zinc peroxide (space group Immm) by ML-r²SCAN → static dielectric constant 10.4
crystalline Al₃Mo/zirconia stack by ML-r²SCAN (remark: a learned potential made the glass; this method failed a lab check) → effective work function 3.69 eV
HfLi₂O₆W (space group R3) by ML-r²SCAN → electronic permittivity by r2SCAN 4.67
(11-20) Ba₃Ga₆Ge₂Pt₂Se₂₀ surface (space group R3m), from the bulk band edges by ML-r2SCAN+rVV10 → ionization potential 5.64 eV